Neural-network predictions (not simulated directly).

Calculations on Sr2NiGa2 (space group C2/m) with ML-r2SCAN yield a bulk modulus K of 39.0 GPa.
Calculations on cubic Lu2PbS4 (space group Fd-3m, #227) with ML-r²SCAN+rVV10 yield a bulk modulus K of 66 GPa.
Calculations on tetragonal Y2AgBa7O2 (space group I4/mmm, #139) with ML-r²SCAN+rVV10 yield a bulk modulus K of 21.2 GPa.
Calculations on hexagonal PdCrGe (space group P-62m, #189) with ML-r2SCAN yield a bulk modulus K of 133 GPa.